Neural-network predictions (not simulated directly)

KGeNbO5 (C2/c) was studied in ML-r2SCAN, where its formation energy from the elements equals -2.43 eV/atom.
Within ML-BEEF-vdW, Sc4PdPt3 (P2, no. 3) is found to have a formation energy from the elements of -1.15 eV/atom.
Within ML-HSE06+D3, BiAsSe3 (P21/m, no. 11) is found to have a formation energy from the elements of -0.20 eV/atom.
Within ML-r²SCAN+rVV10, AsPt2Ca (P63/mmc, no. 194) is found to have a formation energy from the elements of -0.87 eV/atom.
Al2SiTe (Pmc21, no. 26) was studied in ML-r²SCAN+rVV10, where its formation energy from the elements equals -0.17 eV/atom.
FrPd2S3 (R-3m) was studied in ML-r²SCAN+rVV10, where its formation energy from the elements equals -0.76 eV/atom.
Within ML-r²SCAN+rVV10, wadeite-type Rb2HfSi3O9 is found to have a formation energy from the elements of -3.14 eV/atom.
Within ML-r²SCAN+rVV10, In3C2Cl (P-3m1, no. 164) is found to have a formation energy from the elements of -0.10 eV/atom.